The following values are all machine-learning estimates of the named functional's results, rather than calculations or measurements. Some random noise has been added.

Surrogate r2SCAN puts the work of separation after relaxation for the W(110)/orthorhombic perovskite-type CaZrO3(001) interface after the addition of 8.7 atoms of Cl per square nanometre (remark: not checked against measurements) at about 0.0 J/m2.
System: Ru at a site normally held by N paired with the Cd_Si substitutional defect at nearest-neighbour distance in orthorhombic Si2N2O; functional: surrogate HSE06; pair binding energy (energy of the isolated neutral defects minus that of the neutral pair): about 2.8 eV.
Q: What is the surrogate HSE06 binding energy (separated minus paired, all defects neutral) for the nearest-neighbour configuration of Pd at an interstitial site and one In atom in place of a host Ti atom in rutile TiO2? A: about 3.22 eV.
The surrogate HSE06 functional places the defect binding energy (pair and separate parts all uncharged, positive means bound) for a complex of one Pd atom in place of a host Al atom and an extra O atom between lattice sites at nearest-neighbour separation in AlN at 1.4 eV.
As for the first-neighbour pair formed by interstitial Ni and the Na-on-In substitution in bixbyite In2O3, the neutral-pair binding energy with surrogate HSE06 comes out at about 4.52 eV.
Surrogate r2SCAN puts the energy of segregation (dopant at the optimal interface site minus dopant in the semiconductor) for one H atom in an interstitial position sitting between the V3Ge (relaxed from COD 1538974) film and the Si(111) surface (remark: an idealized interface) at -1.3 eV.
According to surrogate r2SCAN+rVV10, the separation energy per unit area (after relaxation, impurity kept on the side that minimizes the energy) for Ga(010) bonded to SiC(11-20) (4H structure) with 2.8 atoms/nm² of B in between (remark: this method failed its lab check) equals about 2.57 J/m2.
The surrogate HSE06 result for the pair stabilization energy (energy saved by combining two neutral defects into a neutral complex) of the Zn interstitial captured by the Si monovacancy in SiGe, ordered as zinc blende (the real alloy is random) is 3.83 eV.
[surrogate r2SCAN] The interfacial dopant segregation energy for the B_i defect at the Si(001) face beneath a layer of Hf (remark: an idealized interface) is -4.6 eV.
Surrogate HSE06 | an extra Fe atom between lattice sites with the W interstitial as its nearest neighbour in θ-Al2O3 (remark: all defects neutral) | defect-defect binding energy | about 2.4 eV
[surrogate r2SCAN] The segregation energy (minimum dopant energy over interface sites minus its energy within the semiconductor) for an extra F atom between lattice sites at the junction of GdSi and Ge(110) (remark: an idealized interface) is about -3.55 eV.
We report the surrogate r2SCAN best-site segregation energy for the B_i defect at the boundary between Si(110) and a film of Sn (remark: an idealized interface) as about -2.4 eV.
For substitutional P on the Ge site in the interfacial region of ZrRh3/Ge(110) (remark: an idealized interface), surrogate r2SCAN gives the segregation energy per atom (most stable interface position minus a position inside the semiconductor) as -1.86 eV.
We report the surrogate r2SCAN+rVV10 relaxed separation work (lower of the values for leaving the impurity on the film or on the substrate) for the Na(110)-on-fluorite-type SrF2(111) interface carrying 2.8 atoms/nm² of S (remark: this method failed a lab check: a work of adhesion's change between two substrates) as 0.36 J/m2.
We report the surrogate r2SCAN+rVV10 relaxed separation energy per unit area for Pd(001) in contact with B-ended CuAl2-type Mo2B(001) across an interface containing S at 0.67 monolayer coverage (remark: this method has passed no lab check, and failed one on pairs that react) as 1.43 J/m2.
For the Ga-on-N substitution paired with the W interstitial at nearest-neighbour distance in Si2N2O (Cmc21), the pair dissociation energy (energy needed to split the neutral pair into isolated neutral defects) at the surrogate HSE06 level of theory is about 5.38 eV.
